Machine-learning estimates, not calculations

B at a Ga site paired with a Cu_Ga substitution in wurtzite GaN was studied in ML-predicted HSE06 (remark: shallow levels aren't counted), where its depth of the 0/-1 level below the CBM equals 2.44 eV.
A nearest-neighbor pair of a W_Hf substitution and a Mn_Si substitution in hafnon, HfSiO4 was studied in ML-HSE06 (remark: shallow levels aren't counted), where its distance of the -4/-5 level below the conduction band equals 0.2 eV.
A nearest-neighbor pair of an extra, interstitial hydrogen atom and lanthanum on the tin site in alpha-SnO was studied in estimated HSE06 (remark: shallow levels aren't counted), where its energy of the +2/0 transition below the conduction band bottom equals 0.49 eV.
P at a S site next to a Zr_Mo substitution in 2H-MoS2 [P63/mmc] was studied in ML-predicted HSE06 (remark: shallow levels aren't counted), where its 0/-1 level below the conduction band minimum equals 1.34 eV.
A Mn_Ga substitution paired with scandium in place of one gallium atom in monoclinic Ga2O3 was studied in estimated HSE06 (remark: shallow levels aren't counted), where its CBM-referenced depth of ε(+1/0) equals 2.5 eV.
The nearest-neighbour pair of an empty O lattice site and Li at a site normally held by Si in zircon, ZrSiO4 was studied in ML-estimated HSE06 (remark: shallow levels aren't counted), where its CBM-referenced depth of ε(-1/-2) equals 0.99 eV.
A complex of Ge on the Si sublattice and one Cl atom in an interstitial position at nearest-neighbour separation in silicon was studied in surrogate HSE06 (remark: shallow levels aren't counted), where its depth of the +1/0 level below the CBM equals 0.07 eV.
Within surrogate HSE06, Cl on Te's site next to interstitial Co in zinc-blende ZnTe (remark: shallow levels aren't counted) is found to have a depth of the 0/-1 level below the CBM of 0 eV.
As substituting for Sb and the H_i defect on neighbouring sites in GaSb-I was studied in surrogate HSE06 (remark: shallow levels aren't counted), where its depth of the +1/-1 level below the CBM equals 0.25 eV.
A vacant As site beside Mn in place of one Al atom in zinc-blende AlAs [F-43m] was studied in ML-HSE06 (remark: shallow levels aren't counted), where its E_C − ε(0/-1) equals 0.7 eV.
Within ML-estimated HSE06, a nearest-neighbor pair of an O atom at an interstitial site and a Ga_C substitution in 4H-SiC (remark: shallow levels aren't counted) is found to have a ε(+1/0) measured down from the conduction band edge of 1.97 eV.
Within ML-predicted HSE06, a Cu_Hf substitution next to an extra, interstitial Ni atom in monoclinic HfO2 (remark: shallow levels aren't counted) is found to have a +1/0 thermodynamic level below the CBM of 3.92 eV.